Machine-learning estimates, not calculations

## rhombohedral Sr3P2O8 (0001) with a cubic ScPt (110) overlayer
surrogate r²SCAN+rVV10 results
remark: this method failed a lab check: work of separation
work of separation: 1.2 J/m2

## rhombohedral Bi3Se4 (0001) with a hexagonal YCu5 (0001) overlayer
surrogate r²SCAN+rVV10 results
work of separation: 2.12 J/m2

## zinc-blende AgI (111)B with a rhombohedral Sr3P2O8 (0001) overlayer
surrogate r²SCAN+rVV10 results
work of separation: 0.29 J/m2

## scheelite-type CaZnF4 (001) with a monoclinic TaON (100) overlayer
surrogate r²SCAN+rVV10 results
work of separation: 2.16 J/m2